Rough figures, taken from calculations and perturbed at random.

For WO$_3$(010) (monoclinic tungsten trioxide type) covered by Au(001) (remark: this method failed a lab check: a work of adhesion's change between two substrates), the approximate r²SCAN+rVV10 work of separation W$_{sep}$ is 0.56 J/m².
Note on a substitutional indium impurity at the a-Ni$_{0.50}$(Si,Ge)0.50-on-Si$_{0.5}$Ge$_{0.5}$ contact (sample 3, atomic plane 2, Si site 1, first shell of 2 Ge and 2 Si): bulk-to-site segregation energy with approximate r²SCAN (VASP, relaxed, spin orbit: False) is about -0.37 eV.
According to approximate r2SCAN, the E$_{seg}$,min for gold in aluminum at 750 K equals about -0.53 eV.
In the case of a Σ13(134) grain boundary in Cu with S in hole 1 and C in hole 2 and O for its roomy atom, the segregation energy normalised per defect from approximate r2SCAN is -1.05 eV.
According to approximate r2SCAN, the E(solute at interface) − E(solute in bulk In$_{0.5}$Ga$_{0.5}$As) for phosphorus occupying the arsenic site at the boundary between the In$_{0.5}$Al$_{0.5}$As layer and the underlying In$_{0.5}$Ga$_{0.5}$As(001) (0.72×10¹⁴ per cm²) equals about -0.05 eV.
The value we adopt for the approximate HSE06 E$_{bind}$ (> 0 is attractive) for neutral pair from neutral constituents of O incorporated on the N sublattice complexed with Ge incorporated on the Ga sublattice (O$_{N}$–Ge$_{Ga}$) in wurtzite GaN is about 0.52 eV.
The approximate HSE06 E$_{bind}$ (> 0 is attractive) for neutral pair from neutral constituents for N on the O site complexed with B incorporated on the Si sublattice (N$_{O}$–B$_{Si}$) in sinoite (Si$_2$N$_2$O) is about 0.8 eV.
The approximate r2SCAN Gibbs energy of GB segregation for Na in an hcp Co matrix (T = 600 K) is -0.92 eV.
Property: conduction band offset E$_c$(ZnPS$_3$) − E$_c$(ZrSSe); system: a bilayer with ZnPS$_3$ on top of ZrSSe; approximate r²SCAN+rVV10 with HSE06 band edges value: about 1.6 eV.
For the electron injection barrier of Pm-3m CoGa(110) on P-1 Fe3Al2Si3(001) (remark: this method failed a lab check: a barrier's change between two metals on one substrate), approximate r²SCAN+rVV10 with HSE06 band edges yields 0.90 eV.
